Rough figures, taken from calculations and perturbed at random.

The approximate DFT-r2SCAN value of the energy of the lowest-lying structure found with net charge +3 and pair distance 3.61 Å, referenced to the closest pair for germanium incorporated on the silicon sublattice adjacent to fluorine incorporated on the carbon sublattice (GeSi–FC) in 4H-silicon carbide is about 0.26 eV.
Within the approximate DFT-HSE06 approximation, the Eb (> 0 is attractive) for neutral defects for interstitial H next to interstitial O in cubic Y2O3 (Ia-3) takes the value about 2.6 eV.
Next is Au2Bi on GaN(000-1) (remark: this method failed its lab check), where approximate r²SCAN with HSE06 band edges puts the electron injection barrier at 1.21 eV.
Density functional theory with approximate DFT-HSE06 puts the Eb (> 0 is attractive) for V_Si (q = -1) + F_i (q = -1) ⇌ (V_Si-F_i) (q = -2) for the fluorine interstitial adjacent to a silicon monovacancy (F_i–V_Si) in zinc-blende SiGe (chemically ordered alloy) (remark: v_Si–F_i(-2) can rearrange into a lower defect; F_i can rearrange into a lower defect) at about 0.32 eV.
Approximate HSE06 with spin–orbit coupling predicts the electron Schottky barrier shift ΔφBn for an amorphous Ti0.50Si0.50 contact on Si (sample 1) with S in place of the Si atom at site 1 in the film (adjacent to 4 Ti and 1 Si) to be -0.10 eV.
Within approximate DFT-HSE06, the metastable ε(0/+) − Ev for niobium incorporated on the hafnium sublattice adjacent to barium incorporated on the hafnium sublattice (NbHf–BaHf) in baddeleyite-type hafnia (remark: the host may rearrange around Ba_Hf–Nb_Hf(+1)) comes to about 1.1 eV.
With approximate DFT-r2SCAN, the ε(3−/2−) − Ev for a calcium divacancy (VCa–VCa) in calcium fluoride (Fm-3m) (remark: the host may rearrange around v_Ca–v_Ca(-2); v_Ca–v_Ca(-3) may not be converged) is about 2.07 eV.
